Learned estimates of DFT results for materials that may not exist.

According to ML-r²SCAN, Au5Bi4Sn15Cu4 (P4/mmm) has a bulk modulus of 66 GPa.

According to ML-r2SCAN+rVV10, Sr2ScAlSe5 (Cmc21) (at 300 K) has an isotopically pure lattice thermal conductivity of 1.96 W/(m K).